We used a machine-learned model to estimate what the named method would give for every value below; these are not calculations or measurements. Some random noise has been added.

The ML-predicted HSE06 pair binding energy (neutral charge states, negative if unbound) for the 1NN complex of the Hf_Ga substitutional defect with Br at a site normally held by As in GaAs (F-43m) is 0.19 eV.
For a system consisting of a single Mn interstitial and the Sc-on-Ga substitution side by side in zinc-blende GaSb, the ML-predicted HSE06 neutral complex binding energy is 1.13 eV.
With exchange and correlation described by ML-predicted HSE06, the defect binding energy (pair and separate parts all uncharged, positive means bound) for the 1NN complex of the Mo_i defect with one Ta atom in an interstitial position in Sc2O3 is 0.3 eV.
The ML-predicted HSE06 prediction for the pair binding energy (energy of the isolated neutral defects minus that of the neutral pair) of one C atom in place of a host O atom as a nearest neighbour of C at a site normally held by Al in θ-Al2O3 is 4.83 eV.
Note that the ML-predicted HSE06 binding energy (energy released when two neutral defects form a neutral pair) for one C atom in place of a host O atom as a nearest neighbour of a single H interstitial in rock-salt MgO is 6.1 eV.
The short answer is that the ML-predicted HSE06 pairing energy (isolated neutral defects minus neutral pair, positive if bound) for B at a site normally held by Ti in the first coordination shell of the Sn_Ti substitutional defect in tetragonal SrTiO3 is 0.6 eV.
The ML-predicted HSE06 prediction for the pair binding energy (energy of the isolated neutral defects minus that of the neutral pair) of C at a site normally held by In and one Cr atom in place of a host In atom on neighbouring sites in In2O3 is about -0.1 eV.
Property: pair binding energy; system: a complex of an extra N atom between lattice sites and a single Sc interstitial at nearest-neighbour separation in 3C-SiC (remark: all defects neutral); ML-predicted HSE06 value: 3.5 eV.
With the ML-predicted HSE06 functional, the pair dissociation energy (energy needed to split the neutral pair into isolated neutral defects) for the nearest-neighbour configuration of one Mn atom in an interstitial position and Ta occupying one Al site in AlN works out to about 0.9 eV.
With the ML-predicted HSE06 functional, the pair binding energy (neutral charge states, negative if unbound) for zinc-blende GaSb containing an interstitial Ni atom and the Sb monovacancy as nearest neighbours works out to 2.4 eV.
Evaluating the pair stabilization energy (energy saved by combining two neutral defects into a neutral complex) for substitutional Re on the W site adjacent to the Si-on-S substitution in monolayer WS2 with ML-predicted HSE06 gives 1.4 eV.
System: bulk 2H-WSe2 containing the Sb-on-Se substitution and the Sr_W substitutional defect as nearest neighbours; functional: ML-predicted HSE06; binding energy (separated minus paired, all defects neutral): 0.5 eV.
In this work, the pair binding energy (energy of the isolated neutral defects minus that of the neutral pair) for an extra Pd atom between lattice sites in the first coordination shell of F substituting for O in hafnon, HfSiO4 at the ML-predicted HSE06 level is 0.6 eV.
The ML-predicted HSE06 value of the defect-pair binding energy (all species neutral, positive for attraction) for the nearest-neighbour pair of the Sc_i defect and Bi occupying one In site in InP is about 0.6 eV.
As for the Ru-on-B substitution directly beside the Cd_B substitutional defect in cubic BN, the pairing energy (isolated neutral defects minus neutral pair, positive if bound) with ML-predicted HSE06 comes out at 0.62 eV.
For a single Cd atom replacing Ga next to the As-on-N substitution in GaN (P63mc), the pair binding energy (energy of the isolated neutral defects minus that of the neutral pair) expected from ML-predicted HSE06 is 0.43 eV.
Estimated neutral binding energy (referenced to the two isolated neutral defects, positive if pairing is favoured) for the first-neighbour pair formed by the Hf-on-Ga substitution and a single Mo interstitial in GaSb (ML-predicted HSE06): 1.43 eV.
